Learned estimates of DFT results for possibly hypothetical materials (not calculations):

Within ML-r2SCAN, Ca3AgAu2P3 [P3m1] is found to have a plasma frequency of 1.05 eV.

Within ML-r2SCAN with HSE06 band edges, a Ta5Si3 contact on α-Ga2O3(11-20) (remark: this method failed a lab check) is found to have an electron barrier of 0.44 eV.

P-6m2 WN(0001) on P21/c LaVO4(011) was studied in ML-r2SCAN+rVV10 with HSE06 band edges (remark: this method failed a lab check), where its electron barrier equals 0.94 eV.

Within ML-HSE06, amorphous Ge33Ga67 (remark: a learned potential made the glass) is found to have a predicted gap without tail states of 1.80 eV.

Within ML-r2SCAN, tetragonal Mo3InZr20S32(112) surface [P-4m2, no. 115] is found to have a work function of 4.09 eV.

a-GeTeSeS (atomic ratio Ge:Te:Se:S = 22:28:42:8) was studied in ML-r2SCAN+rVV10 (remark: a learned potential made the glass), where its Young's modulus equals 15.9 GPa.

FrCsSr2Fe2F12 [P1] was studied in ML-r2SCAN+U and HSE06, where its electronic permittivity equals 2.24.

Within ML-r2SCAN+rVV10, rhombohedral Y2CTe(10-14) surface [R-3m, no. 166] is found to have a surface energy of 0.78 J/m2.